In place of calculations or measurements, all entries below give a machine-learned model's estimate of what the named method would yield. Some random noise has been added.

According to surrogate HSE06, the binding energy (neutral defects, energy cost of separating the pair) for a nearest-neighbor W<sub>i</sub>–Pd<sub>i</sub> pair in wurtzite GaN equals 2.6 eV.
When the Nb-Ru pair (Nb_B–Ru_i) in c-boron nitride is treated with surrogate HSE06, the E_bind for neutral pair from neutral constituents (positive means attraction) is 0.74 eV.
Result for an Y-for-Hf substitution adjacent to a Te-for-O substitution in o-hafnium oxide (Pca2₁, orthorhombic), surrogate HSE06 level, binding energy (positive if they attract) (between neutral defects): 1.4 eV.
The binding energy (positive if they attract) (between neutral defects) for a missing Se atom paired with a Sr-for-W substitution in 2H-tungsten diselenide, according to surrogate HSE06, is 1.9 eV.
The short answer is that the surrogate HSE06 E_bind for neutral defects (energy cost of separating the pair) for the (Ni_{Zr} + B_{Zr}) complex in monoclinic ZrO₂ is about 0.4 eV.
For a defect pair in 1L MoTe2 with Li occupying one Te site next to P substituting for Te (remark: all defects neutral), surrogate HSE06 gives the binding energy as 1.2 eV.
Turning to a complex of substitutional strontium on the lanthanum site and lithium in an interstitial position in rhombohedral lanthanum aluminate (R-3c), the surrogate HSE06 E_b for neutral pair from neutral constituents (positive means attraction) amounts to 5.00 eV.
